Output of a DFT surrogate for real and hypothetical materials.

| compound | symmetry | case | method | remark | result |
|---|---|---|---|---|---|
| Sb2OS2 | #2 | N replacing S | ML-r2SCAN+rVV10 with HSE06 band edges | further charges may be stable | acceptor level (0/-) above Ev 0.28 eV |
| amorphous 80.2SiO2·19.8Sc2O3 | - | - | ML-r²SCAN | a learned potential made the glass | formation energy -3.13 eV atom⁻¹ |
| BaRaGdTaO6 | #14 | Ru replacing Ba | ML-r2SCAN with HSE06 band edges | further charges may be stable | acceptor level (0/-) above Ev 3.63 eV |
| BaAg2SeS | P21 | - | ML-HSE | - | ε∞ 6.33 |
| barium lanthanum gold telluride BaLaAuTe3 | #62 | (201)-oriented surface, from the bulk band edges | ML-HSE | - | ionization potential 4.78 eV |
| intermetallic Ca5In12Ir5Pd9 | #99 | - | ML-r²SCAN | - | compression modulus 101 GPa |
| lanthanum nickel germanide La3Ni4Ge2 | #12 | - | ML-r²SCAN | - | bare plasma frequency ωpl 2.68 eV |
| magnesium molybdenum oxide Mg2MoO4 | #70 | (011)-oriented surface | ML-r2SCAN+U | - | ionization potential 4.53 eV |
| SrZrO3/KTaO3 heterojunction on YInO3(001) | - | - | an ML model of a dielectric-dependent hybrid with spin–orbit coupling | this method failed a lab check | VBM of SrZrO3 relative to KTaO3 -0.37 eV |
| titanium nickel silicide Ti3Ni2Si4 | #12 | - | ML-r²SCAN | - | compression modulus 169 GPa |
| Sn2S3(101) (Pnma) deposited on Bi2In4S9(100) (P2_1/m) | - | - | ML-r2SCAN+rVV10 with HSE06 band edges | - | VBM of Sn2S3 relative to Bi2In4S9 1.69 eV |
| actinium chromium oxide Ac3CrO6 | #52 | - | ML-r²SCAN | - | ΔEf -3.32 eV atom⁻¹ |
| Ba3P2S8 | #164 | - | ML-r²SCAN | - | r2SCAN-BTE orientationally averaged lattice thermal conductivity at 300 K in the isotopically pure limit 1.05 W/(m·K) |
| barium samarium platinum oxide BaSm2PtO5 | #127 | Mg replacing Sm | ML-HSE | further charges may be stable; 4f levels left out | acceptor level (0/-) above Ev 0.41 eV |
| intermetallic Zr5Hg3 | #140 | - | ML-r²SCAN | - | compression modulus 108 GPa |
| hafnium tantalum nitride Hf2Ta2N3 | #12 | - | ML-r²SCAN | - | bare plasma frequency ωpl 4.18 eV |
| amorphous Te41Zr37Ba18Si4 oxide | - | - | ML-r2SCAN+rVV10 | a learned potential made the glass | density 5.17 g/cm³ |
| baryte-structured BaSO4(001)–Co(0001) interface | - | - | ML-r2SCAN+rVV10 with HSE06 band edges | - | n-type barrier height 4.04 eV |
| SiC(10−10) (4H type)–Ni(001) interface | - | - | ML-r2SCAN+rVV10 with HSE06 band edges | - | n-type barrier height 1.78 eV |
| ScAl3C3(0001) (P6_3/mmc)/Si(100) (Fd-3m), fit 2 | - | - | ML-r2SCAN+rVV10 | this method failed a lab check | work of separation 2.22 J/m^2 |
| amorphous Sb86Mg14 oxide | - | - | an ML model of a learned potential | - | density 4.31 g/cm³ |
| Mg in Cu at 900 K | - | - | ML-r²SCAN | - | ΔG_seg (bulk → GB) -0.44 eV |
| amorphous Li45Si31Ni24 oxide | - | - | ML-r2SCAN+rVV10 | a learned potential made the glass | E-modulus 77 GPa |
| Zr10Si3B3 | Fmm2 | - | ML-r²SCAN | - | bare plasma frequency ωpl 2.56 eV |
| film of PdAs2(100) (Pa-3) on NaMgAs(101) (P4/nmm) | - | - | ML-r2SCAN+rVV10 with HSE06 band edges | this method failed a lab check | n-type barrier height 1.18 eV |
| ErZn12 contact on Ge(110) | - | - | ML-r²SCAN | - | interface energy 0.76 J/m^2 |
| RbCr2NiTe5S4 | Imm2 | - | ML-r2SCAN+rVV10 | - | predicted VBM–CBM gap 0.00 eV |
| In0.625Ga0.375As/In0.1875Ga0.8125As0.75Sb0.25 on In0.5Al0.5As(001) | - | - | ML-HSE06 with spin–orbit coupling | this method failed a lab check | CBM of In0.1875Ga0.8125As0.75Sb0.25 relative to In0.625Ga0.375As 0.26 eV |
| Mg3Rh2O5Br2 in bilayer form | - | - | ML-r2SCAN+rVV10 | this method failed a lab check | work of separation 0.302 J/m^2 |
| K6SiCF14 | #1 | - | ML-r²SCAN | - | valence-band hole effective mass 42 m_e |
| film of TbTe(100) (Fm-3m) on MoS2(0001) (R3m) | - | - | ML-r2SCAN+rVV10 with HSE06 band edges | this method failed a lab check; 4f levels left out | n-type barrier height 0.40 eV |
| TiV6H3 | P-1 | - | ML-r²SCAN | - | rigidity modulus 53 GPa |